All values below are estimates from a machine-learned model of what the named method would give, not calculations or measurements. Some random noise has been added.

[surrogate r2SCAN] The dopant segregation energy for the Fe interstitial at the junction of HfMo2 and Si(001) (remark: an idealized interface) is -2.41 eV.
The dopant segregation energy (best interface site relative to the semiconductor interior, negative if the interface is preferred) for substitutional Ge on the Si site where WB meets Si(001) (remark: an idealized interface), according to surrogate r2SCAN, is about -0.3 eV.
The bulk-to-interface segregation energy for Bi occupying one Si site at the plane of contact between amorphous In0.9P0.1O1.6 and Si(001) (remark: an idealized interface; a learned potential made the glass), according to surrogate r2SCAN, is -0.5 eV.
For one Sb atom in place of a host Si atom at the boundary between Si(110) and a film of V3Sn (remark: an idealized interface), the interface segregation energy (referenced to the dopant inside the semiconductor, negative if the best interface site attracts it) at the surrogate r2SCAN level of theory is about -0.87 eV.
The segregation energy (minimum dopant energy over interface sites minus its energy within the semiconductor) obtained with surrogate r2SCAN for the Al_Si substitutional defect at the plane of contact between Au (fcc) and Si(111) (remark: an idealized interface) is -2.3 eV.
Property: segregation energy (negative when the best interface site is more stable than a site inside the semiconductor); system: a single Bi atom replacing Si at the interface that Si(110) forms with Na (remark: an idealized interface); surrogate r2SCAN value: -1.99 eV.
Density functional theory with surrogate r2SCAN puts the energy of segregation (dopant at the optimal interface site minus dopant in the semiconductor) for the Te-on-Ge substitution at the interface between Ti3Cu4 and Ge(001) (remark: an idealized interface) at about -2.3 eV.
